A machine-learned model estimated all of the following values to approximate the stated functional; they are not calculations or measurements. Some random noise has been added.

The value we adopt for the ML-predicted HSE06 binding energy (neutral pair relative to its separate neutral parts, positive if bound) of a single Br atom replacing Ge and In substituting for Si in adjacent positions in the SiGe, ordered as zinc blende (the real alloy is random) lattice is about 2.19 eV.
Note that the ML-predicted HSE06 pair binding strength (energy by which the neutral pair lies below its separate neutral constituents) for Se on the Si sublattice with the As-on-Si substitution as its nearest neighbour in SiGe, ordered as zinc blende (the real alloy is random) is 0.4 eV.
In this work, the relaxed work of separation (impurity left on the energetically preferred surface) for the interface between Sn(100) and MoO2(-101) (tugarinovite structure) containing C at 2/3 monolayer coverage (remark: this method has passed no lab check, and failed one on pairs that react) at the ML-predicted r2SCAN+rVV10 level is 0.66 J/m2.
Based on ML-predicted r2SCAN, the segregation energy per dopant atom for the In-on-Si substitution at the boundary between Si(111) and a film of HfRh (remark: an idealized interface) is estimated at -1.1 eV.
This section concerns Se occupying one P site immediately neighbouring one Bi atom in place of a host In atom in InP (F-43m), whose pair binding energy (energy of the isolated neutral defects minus that of the neutral pair) in ML-predicted HSE06 is 1.09 eV.
The ML-predicted HSE06 functional places the pair binding strength (energy by which the neutral pair lies below its separate neutral constituents) for interstitial Cl in the first coordination shell of a vacancy on the P sublattice in GaP (F-43m) at about 5.8 eV.
In the case of the nearest-neighbour configuration of the Na interstitial and C on the N sublattice in AlN, the binding energy (energy released when two neutral defects form a neutral pair) from ML-predicted HSE06 is about 4.4 eV.
Note that the ML-predicted HSE06 neutral-state binding energy for a complex of one Nb atom in an interstitial position and the Se-on-O substitution at nearest-neighbour separation in ZrO2 is about 0.04 eV.
Going by ML-predicted HSE06, the binding energy (neutral pair relative to its separate neutral parts, positive if bound) for a complex of one N atom in an interstitial position and an extra Li atom between lattice sites at nearest-neighbour separation in Y2O3 should be 4.44 eV.
In the case of a pair of adjacent defects in TiO2 (I41/amd) comprising a single Li interstitial and Co on the Ti sublattice, the pair binding energy (neutral charge states, negative if unbound) from ML-predicted HSE06 is about 3.5 eV.
For Bi occupying one P site immediately neighbouring an interstitial Hf atom in GaP, the ML-predicted HSE06 defect binding energy (pair and separate parts all uncharged, positive means bound) is 0.3 eV.
Using ML-predicted r2SCAN, we find that the bulk-to-interface segregation energy for Ga on the Si sublattice where ScRu meets Si(001) (remark: an idealized interface) is -0.7 eV.
System: the first-neighbour pair formed by an interstitial Sc atom and one F atom in an interstitial position in θ-Al2O3; functional: ML-predicted HSE06; defect binding energy (pair and separate parts all uncharged, positive means bound): 5.5 eV.
Within the ML-predicted HSE06 approximation, the neutral-pair binding energy (positive when the pair is more stable than its separate neutral parts) for the N-on-As substitution adjacent to Mg on the B sublattice in zinc-blende BAs takes the value 2.6 eV.
Density functional theory with ML-predicted r2SCAN puts the interfacial segregation energy for Zn on the Ge sublattice where EuSi2 meets Ge(110) (remark: an idealized interface) at -0.7 eV.
Entry for a film of Ag(111) on Ti2N(101) (anti-rutile structure) with N at 9.7 atoms per nm² at the interface (remark: not checked against measurements): ML-predicted r2SCAN relaxed interfacial work of separation = about 1.2 J/m².
